Learned estimates of DFT results for materials that may not exist (not simulated directly).

When the P6<sub>3</sub>/mmc Ru(10-10)/Cm InGa<sub>3</sub>N<sub>4</sub>(010) [wurtzite (11-20)] interface is calculated with ML-r2SCAN+rVV10 (remark: this method failed a lab check), the ideal work of separation (W<sub>sep</sub>) is 2.80 J m⁻².
We ran ML-HSE06 + spin-orbit coupling on Al0.0625Ga0.9375N/ZnO on GaN(0001) (remark: this method failed a lab check) and found that its band offset CBM(ZnO) − CBM(Al<sub>0.0625</sub>Ga<sub>0.9375</sub>N) is -0.46 eV.